Estimated by a model fitted to DFT

surrogate HSE06 run on baddeleyite-type HfO2, As_O substitutional defect next to substitutional N on the O site (remark: shallow levels aren't counted) finished: transition level above valence band (0/-2) = 3.16 eV
ML-estimated HSE06 run on β-Ga2O3 [C2/m], Ba atom occupying a Ga site next to P in place of one O atom (remark: shallow levels aren't counted) finished: thermodynamic +2/0 level above the valence band = 2.51 eV
ML-predicted HSE06 run on β-Si3N4, Nb on Si's site next to P on Si's site (remark: shallow levels aren't counted) finished: transition level above valence band (+1/0) = 3.28 eV
ML-predicted HSE06 run on 4H-SiC [P63mc], substitutional Si on the C sublattice beside Sc at a C site (remark: shallow levels aren't counted) finished: thermodynamic +2/+1 level above the valence band = 0.66 eV
surrogate HSE06 run on wurtzite BeO [P63mc], nearest-neighbor pair of indium replacing a beryllium atom and boron in place of one beryllium atom (remark: shallow levels aren't counted) finished: transition level for +2/0 relative to the VBM = 6.22 eV
estimated HSE06 run on bulk hexagonal BN, Na on the B sublattice adjacent to one P atom in place of a host B atom (remark: shallow levels aren't counted) finished: energy of the +1/0 transition above the valence band top = 1.31 eV
ML-estimated HSE06 run on hexagonal La2O3 [P-3m1], Zn_La-Zr_La pair (remark: shallow levels aren't counted) finished: ε(+2/+1) − E_V = 0.72 eV
ML-predicted HSE06 run on cubic diamond (C), complex of Y in place of one C atom and an extra, interstitial Be atom (remark: shallow levels aren't counted) finished: E(+2/+1) − E_VBM = 0.56 eV
ML-estimated HSE06 run on Hf0.5Zr0.5O2 in hafnia's polar orthorhombic form, with Hf and Zr in alternate (001) planes, Al_Zr substitutional defect adjacent to the Na_i defect (remark: shallow levels aren't counted) finished: +1/0 level relative to the VBM = 0.74 eV
surrogate HSE06 run on alpha-quartz SiO2, Sn substituting for Si paired with a Sr atom occupying a Si site (remark: shallow levels aren't counted) finished: +2/+1 charge-state transition energy above the VBM = 0.54 eV
estimated HSE06 run on α-Al2O3, silicon in place of one aluminum atom paired with substitutional tin on the aluminum sublattice (remark: shallow levels aren't counted) finished: ε(-2/-4) above the valence band maximum = 8.09 eV
surrogate HSE06 run on monoclinic ZrO2 [P21/c], 1NN complex of Ca on the Zr sublattice with a single P atom replacing Zr (remark: shallow levels aren't counted) finished: transition level above valence band (+1/-1) = 1.32 eV
surrogate HSE06 run on wurtzite GaN, complex of substitutional Sb on the Ga sublattice and a Ti_Ga substitution (remark: shallow levels aren't counted) finished: thermodynamic +2/+1 level above the valence band = 3.11 eV
ML-estimated HSE06 run on germanium, Re on Ge's site next to Si on Ge's site (remark: shallow levels aren't counted) finished: ε(+3/+2) above the valence band maximum = 0.06 eV
estimated HSE06 run on wurtzite AlN [P63mc], P_Al-Ti_Al pair (remark: shallow levels aren't counted) finished: +1/0 level relative to the VBM = 3.73 eV
ML-HSE06 run on zinc-blende GaAs [F-43m], Al on the Ga sublattice in the first coordination shell of an extra Fe atom between lattice sites (remark: shallow levels aren't counted) finished: thermodynamic charge transition level (+1/0) from the valence band = 0.74 eV
surrogate HSE06 run on zinc-blende InP [F-43m], extra, interstitial Co atom next to interstitial H (remark: shallow levels aren't counted) finished: thermodynamic +2/0 level above the valence band = 0.78 eV
estimated HSE06 run on diamond cubic Si [Fd-3m], Co_i-Ni_i complex (remark: shallow levels aren't counted) finished: ε(+1/0) referenced to the valence band edge = 1.02 eV
ML-predicted HSE06 run on bulk 2H-MoS2, Ca on Mo's site next to a vacancy of Mo (remark: shallow levels aren't counted) finished: -2/-3 level relative to the VBM = 1.36 eV
ML-predicted HSE06 run on ZrSiO4 [I41/amd], Al on Si's site next to Ba on Si's site (remark: shallow levels aren't counted) finished: (-2/-3) level measured from the valence band maximum = 3.06 eV
ML-predicted HSE06 run on hafnon (HfSiO4), one B atom in place of a host Hf atom adjacent to a single Al atom replacing Si (remark: shallow levels aren't counted) finished: ε(-2/-3) − E_V = 6.72 eV